formula & method & remark & threshold voltage shift [V] \\
\hline
a-SiO$_{2}$/a-HfO$_{2}$ interface with Ge–Pa oxide interlayer (cation ratio 75:25) & ML-r2SCAN & a learned potential made the glass; this method failed a lab check; the HfO2 is largely crystalline & -0.129 \\
a-SiO$_{2}$/a-HfO$_{2}$ interface with Ag–Lu oxide interlayer (cation ratio 75:25) & ML-r2SCAN & a learned potential made the glass; this method failed a lab check; the HfO2 is largely crystalline & -0.870 \\
a-SiO$_{2}$/a-HfO$_{2}$ interface with P–Nd oxide interlayer (cation ratio 75:25) & ML-r2SCAN & a learned potential made the glass; this method failed a lab check; the HfO2 is largely crystalline & -0.495 \\
a-SiO$_{2}$/a-HfO$_{2}$ interface with W–Te oxide interlayer (cation ratio 75:25) & ML-r2SCAN & a learned potential made the glass; this method failed a lab check; the HfO2 is largely crystalline & -0.541 \\
a-SiO$_{2}$/a-HfO$_{2}$ interface with Sc–Sn oxide interlayer (cation ratio 75:25) & ML-r2SCAN & a learned potential made the glass; this method failed a lab check; the HfO2 is largely crystalline & -0.148 \\
amorphous SiO$_{2}$/HfO$_{2}$ interface with 10.9×10¹⁴ cations per cm² (50% In, 50% Ta) added as an oxide layer & ML-r2SCAN & a learned potential made the glass; this method failed a lab check; the HfO2 is largely crystalline & -0.124 \\
a-SiO$_{2}$/a-HfO$_{2}$ interface with TiO_x interlayer (Ti dose 10.9×10¹⁴ cm⁻²) & ML-r2SCAN & a learned potential made the glass; this method failed a lab check; the HfO2 is largely crystalline & -0.090 \\
a-SiO$_{2}$/a-HfO$_{2}$ interface with Tb–Zr oxide interlayer (cation ratio 75:25) & ML-r2SCAN & a learned potential made the glass; this method failed a lab check; the HfO2 is largely crystalline & -0.332 \\
a-SiO$_{2}$/a-HfO$_{2}$ interface with Ga–Lu oxide interlayer (cation ratio 75:25) & ML-r2SCAN & a learned potential made the glass; this method failed a lab check; the HfO2 is largely crystalline & 0.026 \\
a-SiO$_{2}$/a-HfO$_{2}$ interface with In–Ga oxide interlayer (cation ratio 75:25) & ML-r2SCAN & a learned potential made the glass; this method failed a lab check; the HfO2 is largely crystalline & -0.109 \\
amorphous SiO2/HfO2 with an oxide layer of 75% La and 25% Sc & ML-r2SCAN & a learned potential made the glass; this method failed a lab check; the HfO2 is largely crystalline & -0.540 \\
a-SiO$_{2}$/a-HfO$_{2}$ interface with In–Bi oxide interlayer (cation ratio 75:25) & ML-r2SCAN & a learned potential made the glass; this method failed a lab check; the HfO2 is largely crystalline & -0.348 \\